A fitted model's guesses for materials that may not exist (not first-principles results)

Ca3ZnO4 (space group Pm-3m)
functional: ML-r²SCAN
ε(0): 31.9

Te(10-10) [P3121]/CsS(101) [Immm] heterostructure, fit 4
functional: ML-r²SCAN+rVV10 with HSE06 band edges
valence band offset of the film with respect to the substrate: 0.27 eV

Li(110) [Im-3m]/PbTiO3(100) [P4mm] interface
functional: ML-r²SCAN+rVV10 with HSE06 band edges
remark: this method failed a lab check
electron Schottky barrier: 0.13 eV

BiSF (space group Pnma)
functional: ML-r²SCAN+rVV10
estimated E_gap: 2.22 eV

La3ScAlGa3Rh4 (space group R-3m)
functional: ML-r²SCAN
bulk modulus: 95 GPa

ZnxMg1−xSe (x = 0.5625)/In0.125Al0.125Ga0.75As0.9375Sb0.0625 interface on InP(001)
functional: ML-HSE06 + spin-orbit coupling
remark: this method failed a lab check
conduction band offset of the second layer with respect to the first layer: -0.49 eV

amorphous Zr68Se32 oxide
functional: ML-r²SCAN
remark: a learned potential made the glass
static relative permittivity ε_r: 17.3

amorphous Al39Si30Mg19Ti12 oxide
functional: an ML model of a learned potential
mass density: 2.75 g/cm³

LuNi2Cu2Mg (space group Cmmm)
functional: ML-r²SCAN
room-temperature resistivity: 8.8 μΩ·cm

Cu2VO3(SbO4) (space group Cm)
functional: ML-r²SCAN and HSE06
ε(0): 9.6

BaAl2Bi2O7 (space group Cmce)
functional: ML-r²SCAN
ε(0): 13.8

Ba2Au3Ga (space group Pmm2)
functional: ML-r²SCAN
estimated E_gap: 0.00 eV

Ni3PdAl4 (space group P4/mmm), (113) surface
functional: ML-BEEF-vdW, on RPBE's structures
E_ads(H) from BEEF-vdW: -0.27 eV

NbCr2 on a Ge(110) substrate
functional: ML-r²SCAN
interfacial energy per unit area (γ_int): 0.65 J m⁻²

Ag2YGaSe4 (space group Pc)
functional: ML-r²SCAN+rVV10
remark: without LO-TO splitting
top zone-centre optical mode: 251 cm^-1

Zr7N10 (space group C2/m)
functional: ML-r²SCAN+rVV10
E_f: -1.74 eV/atom